Estimated by a model fitted to DFT

ML-estimated HSE06 gives the Mo_Ga-H_i complex in monoclinic Ga2O3 a charge-neutral pair binding energy of 0.1 eV. ML-estimated HSE06 gives a nearest-neighbor pair of a S_O substitution and phosphorus at a silicon site in α-quartz SiO2 in P3221 an energy gain upon P_Si(+1) + S_O(+1) → P_Si–S_O(+2) of -1.28 eV. ML-HSE06 gives a nearest-neighbor pair of Sc on the Sn site and a Ga_Sn substitution in litharge-type SnO a pair binding energy at total charge 0 of 0.33 eV. ML-HSE06 predicts that C on the Ga sublattice and Sb occupying one Ga site on neighbouring sites in zinc-blende GaAs has a binding energy of the pair in charge state +3 of -0.4 eV. ML-estimated HSE06 predicts that the Be_Al-In_Al complex in wurtzite AlN has a binding energy (positive if they attract) (Be_Al(0) + In_Al(0) → Be_Al–In_Al(0)) of 0.09 eV. surrogate HSE06 gives the Sr_La-Ti_La complex in rhombohedral LaAlO3 an equilibrium binding energy at mid-gap of 0.27 eV. ML-estimated HSE06 gives the nearest-neighbour pair of the Li_i defect and Mn occupying one Ca site in fluorite CaF2 a binding energy (Fermi level at the conduction band's bottom) of 0.9 eV. surrogate HSE06 gives lithium replacing an aluminum atom paired with a zirconium atom occupying an aluminum site in θ-Al2O3 a complex binding energy for total charge +2 of -0.13 eV. ML-estimated HSE06 predicts that substitutional Y on the Ti site and an interstitial Be atom side by side in anatase TiO2 has a binding energy (positive if they attract) (Y_Ti(-1) + Be_i(+2) → Y_Ti–Be_i(+1)) of 0.13 eV. ML-HSE06 gives the first-neighbour pair formed by substitutional Pd on the Si site and an extra Cl atom between lattice sites in diamond cubic Si in Fd-3m a reaction energy gain for Pd_Si(-1) + Cl_i(0) → Pd_Si–Cl_i(-1) of 1.34 eV. surrogate HSE06 predicts that a nearest-neighbor pair of a Te atom occupying an As site and B at an In site in In0.5Ga0.5As, with In and Ga in alternate (001) planes (the real alloy is mostly random) has a binding energy (positive if they attract) (B_In(0) + Te_As(+1) → B_In–Te_As(+1)) of 0.1 eV. ML-HSE06 predicts that a complex of the La_Hf substitutional defect and C at an interstitial site at nearest-neighbour separation in Hf0.5Zr0.5O2 in hafnia's polar orthorhombic form, with Hf and Zr in alternate (001) planes has a binding energy with pair and constituents neutral of 2.96 eV. ML-predicted HSE06 gives C occupying one Hf site and an interstitial F atom side by side in m-HfO2 a stabilization energy of the pair in C_Hf(+1) + F_i(0) → C_Hf–F_i(+1) of 1.25 eV. estimated HSE06 gives interstitial N next to interstitial O in germanium a pair binding energy (N_i(0) + O_i(0) → N_i–O_i(0)) of 1.01 eV. ML-HSE06 gives a single Fe atom replacing In paired with Mg substituting for In at nearest-neighbour distance in bixbyite In2O3 a binding energy in the neutral charge state of 0.44 eV. ML-predicted HSE06 gives interstitial Cu next to interstitial Li in diamond (C) a pair binding energy at total charge +1 of 1.25 eV. ML-HSE06 gives Y substituting for B immediately neighbouring substitutional La on the B site in BN in F-43m a reaction energy gain for La_B(0) + Y_B(0) → La_B–Y_B(0) of 0.36 eV. ML-estimated HSE06 gives a nearest-neighbor pair of a H_i interstitial and substitutional Zr on the Sn sublattice in rutile SnO2 a binding energy (positive if they attract) (between neutral defects) of 0.16 eV. surrogate HSE predicts that a pair made of a vanadium interstitial and a Ca dopant on a W site in 2H-WSe2 has a binding energy (positive if they attract) (Fermi level at the conduction band's bottom) of 1.69 eV. surrogate HSE06 gives the nearest-neighbour pair of substitutional B on the Si site and Fe substituting for Si in 3C-SiC a binding energy in the neutral charge state of 0.71 eV. estimated HSE06 gives the Cl_S-Mg_Mo pair in bulk 2H-MoS2 a binding energy with the Fermi level at the valence band's top of 1.13 eV. estimated HSE06 predicts that the C_N substitutional defect adjacent to the Mg_Si substitutional defect in β-Si3N4 has a charge-conserving binding energy for C_N(0) + Mg_Si(-2) → C_N–Mg_Si(-2) of -0.33 eV. surrogate HSE06 predicts that the first-neighbour pair formed by an interstitial K atom and Sr on the W sublattice in bulk 2H-WS2 has a stabilization energy of the pair in Sr_W(-1) + K_i(+1) → Sr_W–K_i(0) of 0.71 eV. estimated HSE06 gives gallium in place of one zinc atom paired with indium replacing an oxygen atom in crystalline InGaZnO4, with Ga and Zn ordered in rows a stabilization energy of the pair in Ga_Zn(+1) + In_O(-1) → Ga_Zn–In_O(0) of 1.19 eV.